compound, symmetry, method, remark, result
amorphous Ge52S48, -, ML-r2SCAN+rVV10, a learned potential made the glass, Young's modulus 37 GPa
amorphous Hf88Lu12 oxide, -, ML-r2SCAN+rVV10, a learned potential made the glass, density 9.5 g/cm³
HfPdF6, "P-1, #2", ML-PBEsol+U, -, electronic permittivity 2.6
Ti7H15NaO7V, "P21, #4", ML-r2SCAN+rVV10, -, estimated band gap 0.0 eV
NbMgLiO4, "P4322, #95", ML-r2SCANh, -, static dielectric constant 13
cubic CsCl(110)/hexagonal MoS2(0001) interface, -, ML-r2SCAN+rVV10 with HSE06 band edges, -, valence offset (film less substrate) -1.1 eV
WSr2BaN4(230) surface, "Pmn21, #31", ML-DFT-r2SCAN, -, ionization potential 2.2 eV
V3ScZr3MgN4(1-10) surface, "P-1, #2", ML-DFT-r2SCAN, -, surface energy 1.8 J/m2